Predictions of a model fitted to DFT for materials that may not exist (not simulated directly):

Calculations on ZrTa2Ti2N6 (space group Immm) with ML-r2SCAN yield a modulus of elasticity in shear of 171 GPa.
With ML-r2SCAN, we obtain for Y2RuRhSi2 (space group #115) a modulus of elasticity in shear of 71 GPa.
With ML-r2SCAN, we obtain for HfIn2Ga2Au (space group P3m1) a modulus of elasticity in shear of 25.6 GPa.
Calculations on Sr2LaRuO6 (space group R-3) with ML-r2SCAN yield a modulus of elasticity in shear of 45.9 GPa.
Calculations on Cu7Na11O24 (space group #1) with ML-r²SCAN+U yield a modulus of elasticity in shear of 20.9 GPa.
Calculations on Sr7CuSb16O48 (space group #157) with ML-r2SCAN yield a modulus of elasticity in shear of 44.3 GPa.
With ML-r²SCAN+rVV10, we obtain for Sc2N (space group #166) a modulus of elasticity in shear of 57 GPa.
Calculations on ordered BiSb0.25P0.75 (space group #115) with ML-r²SCAN+rVV10 yield a modulus of elasticity in shear of 23.3 GPa.
Calculations on BaPt2Zn5 (space group Imma) with ML-r2SCAN yield a modulus of elasticity in shear of 25.6 GPa.
With ML-r2SCAN, we obtain for Be4CrSe5 (space group Cm) a modulus of elasticity in shear of 38.1 GPa.
Calculations on Ca5Cu2Sn8Pt (space group #47) with ML-r2SCAN yield a modulus of elasticity in shear of 28.5 GPa.
Calculations on Y2MgAu3 (space group #123) with ML-r2SCAN yield a modulus of elasticity in shear of 28.7 GPa.
With ML-r2SCAN, we obtain for NaRhGa (space group Pnma) a modulus of elasticity in shear of 26.0 GPa.
With ML-r2SCAN, we obtain for Ho2Zr21Al3Zn7 (space group Cmc21) a modulus of elasticity in shear of 45.4 GPa.
With ML-PBEsol, we obtain for Ag6InGa5 (space group #12) a modulus of elasticity in shear of 17.9 GPa.
Calculations on SmTaB4 (space group #191) with ML-r²SCAN+rVV10 yield a modulus of elasticity in shear of 221 GPa.
With ML-r2SCAN, we obtain for Rh4SnV3O16 (space group #25) a modulus of elasticity in shear of 90 GPa.
With ML-r²SCAN+rVV10, we obtain for Ba3HfTa4O15 (space group #7) a modulus of elasticity in shear of 83 GPa.
Calculations on Zr4CrAl (space group P3m1) with ML-r2SCAN yield a modulus of elasticity in shear of 42.3 GPa.
With ML-r2SCAN, we obtain for Ta3Ni5Sn2B4 (space group #22) a modulus of elasticity in shear of 99 GPa.
With ML-r2SCAN, we obtain for Mn2Al6VIn2Ge (space group #157) a modulus of elasticity in shear of 52 GPa.
With ML-r2SCAN, we obtain for Tb3Si2B12 (space group #65) a modulus of elasticity in shear of 112 GPa.
With ML-r2SCAN, we obtain for Er2Ge2Ru (space group I4/mmm) a modulus of elasticity in shear of 61 GPa.
Calculations on ordered Ca3Ga0.5Al0.5 (space group #139) with ML-r2SCAN yield a modulus of elasticity in shear of 16.7 GPa.